Surrogate-model predictions for real and hypothetical materials (not calculations).

Within ML-HSE06 with spin–orbit coupling, the ZnO–In0.1875Al0.8125N heterointerface on ZnO(0001) (remark: this method failed a lab check) is found to have a CBO (second layer relative to the first layer) of 0.7 eV.
Within ML-HSE06 with spin–orbit coupling, GaAs0.1875Sb0.8125/Zn0.3125Mg0.6875Te on InP(001) (remark: this method failed a lab check) is found to have a CBO (second layer relative to the first layer) of 0.5 eV.
Within ML-HSE06 with spin–orbit coupling, the In0.25Al0.625Ga0.125As0.25P0.75–Al0.75Ga0.25As0.875Sb0.125 heterointerface on InP(110) (remark: this method failed a lab check) is found to have a CBO (second layer relative to the first layer) of 0.3 eV.
Within ML-HSE06 with spin–orbit coupling, the Si–Si0.90625Ge0.09375 heterointerface on Ge(001) (remark: this method failed a lab check) is found to have a CBO (second layer relative to the first layer) of 0.1 eV.
Within ML-HSE06 with spin–orbit coupling, the Si0.71875Ge0.28125–Ge0.96875Sn0.03125 heterointerface on Si(001) (remark: this method failed a lab check) is found to have a CBO (second layer relative to the first layer) of 0.3 eV.
Within ML-HSE06 with spin–orbit coupling, Hg0.6875Cd0.3125Te/Cd0.5Mg0.5Te on CdTe(110) (remark: this method failed a lab check) is found to have a CBO (second layer relative to the first layer) of 1.3 eV.
Within ML-HSE06 with spin–orbit coupling, the Mg0.1875Zn0.8125O–In0.0625Al0.6875Ga0.25N heterointerface on Mg0.25Zn0.75O(0001) (remark: this method failed a lab check) is found to have a CBO (second layer relative to the first layer) of 0.7 eV.
In0.0625Al0.9375P/Zn0.8125Cd0.1875Se on ZnSe0.8125Te0.1875(110) was studied in ML-HSE06 with spin–orbit coupling (remark: this method failed a lab check), where its CBO (second layer relative to the first layer) equals -0.1 eV.
the In0.5Al0.125Ga0.375As–In0.4375Ga0.5625P heterointerface on GaP0.875Sb0.125(001) was studied in ML-HSE06 with spin–orbit coupling (remark: this method failed a lab check), where its CBO (second layer relative to the first layer) equals 0.4 eV.
the GaAs0.5625Sb0.4375–Hg0.5625Zn0.4375Se heterointerface on InP(110) was studied in ML-HSE06 with spin–orbit coupling (remark: this method failed a lab check), where its CBO (second layer relative to the first layer) equals -0.7 eV.
the Si–Si0.96875Ge0.03125 heterointerface on Sn(001) was studied in ML-HSE06 with spin–orbit coupling (remark: this method failed a lab check), where its CBO (second layer relative to the first layer) equals 0.0 eV.
the Si0.65625Ge0.3125Sn0.03125–Si heterointerface on Ge(001) was studied in ML-HSE06 with spin–orbit coupling (remark: this method failed a lab check), where its CBO (second layer relative to the first layer) equals -0.3 eV.
the Hg0.4375Mg0.5625S–In0.6875Al0.3125As heterointerface on Ge0.875Sn0.125(110) was studied in ML-HSE06 with spin–orbit coupling (remark: this method failed a lab check), where its CBO (second layer relative to the first layer) equals 0.3 eV.
In0.125Al0.875N/In0.25Al0.625Ga0.125N on AlN(0001) was studied in ML-HSE06 with spin–orbit coupling (remark: this method failed a lab check), where its CBO (second layer relative to the first layer) equals -0.7 eV.
the InAs0.0625P0.9375–AlAs0.625Sb0.375 heterointerface on In0.75Al0.25As(001) was studied in ML-HSE06 with spin–orbit coupling (remark: this method failed a lab check), where its CBO (second layer relative to the first layer) equals 0.6 eV.
In0.5625Ga0.4375As/GaSb on In0.375Al0.625As(001) was studied in ML-HSE06 with spin–orbit coupling (remark: this method failed a lab check), where its CBO (second layer relative to the first layer) equals 0.8 eV.
Within ML-HSE06 with spin–orbit coupling, the Si0.09375Ge0.90625–Si0.96875Sn0.03125 heterointerface on Si(110) (remark: this method failed a lab check) is found to have a CBO (second layer relative to the first layer) of -0.2 eV.
Within ML-HSE06 with spin–orbit coupling, Ge/Al0.9375Ga0.0625As on GaAs(001) (remark: this method failed a lab check) is found to have a CBO (second layer relative to the first layer) of 0.0 eV.
Within ML-HSE06 with spin–orbit coupling, the GaAs–In0.5Al0.125Ga0.375As0.6875Sb0.3125 heterointerface on Al0.75Ga0.25As(001) (remark: this method failed a lab check) is found to have a CBO (second layer relative to the first layer) of -0.1 eV.
Within ML-HSE06 with spin–orbit coupling, the GaAs–In0.125Al0.6875Ga0.1875As0.75Sb0.25 heterointerface on GaAs(001) (remark: this method failed a lab check) is found to have a CBO (second layer relative to the first layer) of 0.2 eV.
the In0.375Ga0.625As0.875Sb0.125–InAs0.0625P0.9375 heterointerface on InAs0.625Sb0.375(001) was studied in ML-HSE06 with spin–orbit coupling (remark: this method failed a lab check), where its CBO (second layer relative to the first layer) equals 0.4 eV.
the AlAs0.3125Sb0.6875–In0.0625Ga0.9375Sb heterointerface on In0.9375Ga0.0625As(001) was studied in ML-HSE06 with spin–orbit coupling (remark: this method failed a lab check), where its CBO (second layer relative to the first layer) equals -0.2 eV.
Al0.0625Ga0.9375As0.4375Sb0.5625/In0.3125Al0.6875As0.5P0.5 on GaAs0.3125P0.6875(001) was studied in ML-HSE06 with spin–orbit coupling (remark: this method failed a lab check), where its CBO (second layer relative to the first layer) equals -0.2 eV.
Within ML-HSE06 with spin–orbit coupling, GaAs0.375P0.625/In0.375Ga0.625P on InP(001) (remark: this method failed a lab check) is found to have a CBO (second layer relative to the first layer) of 0.1 eV.